# Predictions of a model fitted to DFT for possibly hypothetical materials (not first-principles results)

According to ML-r2SCAN, Nd3W2N6 (space group I4/mmm) has a shear modulus of 101 GPa. According to ML-PBEsol, MgNi4Ga2(201) (space group No. 65) has a work function of 4.57 eV. At the ML-r2SCAN level, Au3Cd2In (space group No. 164) shows a ΔEf of -0.19 eV atom⁻¹. According to ML-r2SCAN with HSE06 band edges, P on As's site in MnGa2AsS2 (space group I-4m2) (in the growth that favours it most) (remark: further charges may be stable) has a formation energy with the Fermi level at midgap of 0.04 eV.